Surrogate-model predictions

cadmium telluride, vacancy-mediated C diffusion on the Te sublattice, q = -2
functional: surrogate DFT-r2SCAN
migration barrier: 1.89 eV

TiO2 (P42/mnm), Sb migration by the vacancy mechanism, rutile, on Ti's site, paired with a vacancy of Ti, charge -3
functional: ML-predicted DFT-r2SCAN
migration barrier: 2.22 eV

hafnia (No. 29), In diffusing interstitially, polar orthorhombic, q = +1
functional: ML-predicted DFT-HSE06
migration barrier: 1.66 eV

aluminum arsenide, P diffusing interstitially, q = 0
functional: ML-predicted DFT-r2SCAN
migration barrier: 0.98 eV

carbon (No. 227), Fe diffusing interstitially, diamond-cubic, q = 0
functional: estimated DFT-r2SCAN
migration barrier: 1.66 eV

gallium antimonide, vacancy-mediated Hf diffusion on the Ga sublattice, q = -2
functional: ML-predicted DFT-HSE06
migration barrier: 1.91 eV

SnO (P4/nmm), C migration by the vacancy mechanism, tetragonal, on O's site, paired with a vacancy of O, charge +2
functional: estimated DFT-r2SCAN
migration barrier: 1.44 eV

rhodium metal, vacancy-mediated Zr diffusion on the Rh sublattice
functional: surrogate DFT-r2SCAN
migration barrier: 1.95 eV

silicon carbide (No. 216), vacancy-mediated Sn diffusion on the Si sublattice, 3C, q = +4
functional: surrogate DFT-HSE06
migration barrier: 6.73 eV

GaP (F-43m), N migration by the vacancy mechanism, zinc-blende, on P's site, paired with a vacancy of P, charge -1
functional: surrogate DFT-r2SCAN
migration barrier: 2.69 eV

silicon, Zr diffusing interstitially, q = +2
functional: surrogate DFT-r2SCAN
migration barrier: 1.95 eV

zirconium dioxide (No. 137), vacancy-mediated Ge diffusion on the Zr sublattice, tetragonal, q = -4
functional: ML-DFT-r2SCAN
migration barrier: 2.74 eV